Estimates, from a fitted model

compound | ML-estimated fundamental gap [eV]
K3Gd(AsSe4)2, 1.6
ZnIn0.8Sc0.2GaS4, 3.1
orthorhombic Mo0.2W0.8O3 (space group Pnma), 2.6
HoPrSe3, 1.6
CsGd(Te2O5)2, 3.5
K2NiSi4O10, 5.1
palladium tetrachloride, 1.4
Ag6PO5Br, 2.1